- Pb<sub>2</sub>ReV<sub>3</sub>Ta<sub>3</sub>Mg (No. 225): ML-DFT-r2SCAN visible light transmittance of a 10 nm film 16.5 %
- Ca<sub>4</sub>NiGe<sub>12</sub>Pd (No. 123): ML-DFT-r2SCAN visible light transmittance of a 10 nm film 22.2 %
- AuVB<sub>4</sub> (No. 187): ML-DFT-r2SCAN visible light transmittance of a 10 nm film 26.7 %
- Sr<sub>2</sub>Mg<sub>11</sub>Al<sub>4</sub>Ga<sub>24</sub>BPt<sub>6</sub> (No. 1): ML-DFT-r2SCAN visible light transmittance of a 10 nm film 13.7 %
- Ca<sub>4</sub>Zn<sub>8</sub>Ge<sub>4</sub>PdAu<sub>3</sub> (No. 1): ML-DFT-r2SCAN visible light transmittance of a 10 nm film 24.8 %
- V3Pt2CuIn3 (P-62m): ML-DFT-r2SCAN visible light transmittance of a 10 nm film 19.4 %
- La4Sc2ZnCo3Rh4 (P4mm): ML-DFT-r2SCAN visible light transmittance of a 10 nm film 22.7 %
- Au<sub>6</sub>Pd<sub>2</sub>Ti (No. 12): ML-DFT-r2SCAN visible light transmittance of a 10 nm film 15.2 %
- AgPdCu<sub>2</sub> (No. 11): ML-DFT-r2SCAN visible light transmittance of a 10 nm film 31.2 %
- Ge<sub>7</sub>AsTe<sub>6</sub> (No. 148): ML-DFT-r2SCAN visible light transmittance of a 10 nm film 8.56 %
- Ga<sub>2</sub>Y<sub>2</sub>Si<sub>3</sub> (No. 63): ML-DFT-r2SCAN visible light transmittance of a 10 nm film 18.9 %
- PdZnV<sub>4</sub> (No. 70): ML-DFT-r2SCAN visible light transmittance of a 10 nm film 17.3 %